Machine-learning estimates, not calculations

{"compound": "Pnma LaGaO3(110) on P212121 BaGeO3(001)", "method": "estimated r²SCAN+rVV10", "work of separation (WoS) [J m-2]": 0.92}
{"compound": "Pd₇Se₂(001) (P2₁/c) on ZrSe₃(101) (P2₁/m)", "method": "estimated r²SCAN+rVV10", "remark": "this method failed a lab check: work of separation", "work of separation (WoS) [J m-2]": 1.12}